ML estimates for real and hypothetical materials (not simulated directly)

| Crystal | Space group | Case | Method | Remark | Result |
|---|---|---|---|---|---|
| CaZr4Ir5 | P4/mmm | - | ML-r2SCAN | - | bulk modulus 156 GPa |
| Y4MgZnCdS11 | P21 | - | ML-r2SCAN | - | mean lattice thermal conductivity with one isotope of each element at 300 K by the Boltzmann equation in r2SCAN 1.44 W/(m K) |
| RbMnF3 (110)/YPtSb (100) | - | - | ML-r2SCAN+rVV10 with HSE06 band edges | - | valence offset (film less substrate) -3.69 eV |
| InMo2N3 | P63/mmc | - | ML-r2SCAN | - | resistivity at 300 K 41.3 μΩ cm |
| Rh2Si contact to F-terminated diamond (100) | - | - | ML-r2SCAN | - | interface energy -2.38 J/m² |
| amorphous B33Al31Si22K14 oxide | - | - | ML-r2SCAN | a learned potential made the glass | static dielectric constant 5.21 |
| Al3Sc(111) on YF3(111) (β-YF3 structure) | - | - | ML-r2SCAN+rVV10 with HSE06 band edges | - | electron barrier 3.38 eV |
| Sn2InSe3 | P21/m, monoclinic | - | ML-r2SCAN+rVV10 | - | formation energy -0.45 eV per atom |
| Sb(0001) on KCl(001) (rock salt structure) | - | - | ML-r2SCAN+rVV10 | this method failed a lab check | work of separation 0.19 J/m² |
| Sc2GeS | P63/mmc, hexagonal | - | ML-r2SCAN | - | shear modulus 53 GPa |
| CsAgSe | I4/m, tetragonal | neutral V_Ag, Ag-rich | ML-r2SCAN+rVV10 | - | formation energy 0.84 eV |
| FeKO3 | C2/c | - | ML-r2SCAN+U | without LO-TO splitting | highest zone-center phonon frequency 835 cm⁻¹ |